Formula & Symmetry & Case & Functional & Ionization energy [eV] \\
\hline
BiVSiO6 (10-12) surface & P-6c2, #188 & from the bulk band edges & ML-r2SCAN & 7.1 \\
La2(SeO3)2(SeO4) & C2/c & (110) surface, from the bulk band edges & ML-r2SCAN & 7.1 \\
CeP2O3Br8 (010) surface & P-1, #2 & from the bulk band edges & ML-r2SCAN+rVV10 & 7.2 \\
K2CaPd2Cl10F2 (131) surface & Cm, #8 & from the bulk band edges & ML-HSE06 & 8.3 \\